Machine-learning estimates, not calculations

| Crystal | Symmetry | System | Theory | Remark | -5/-8 level, VBM-referenced [eV] |
|---|---|---|---|---|---|
| o-HfO2 | Pca21 | W on Hf's site next to a vacancy of Hf | ML-HSE06 | shallow levels aren't counted | 5.62 |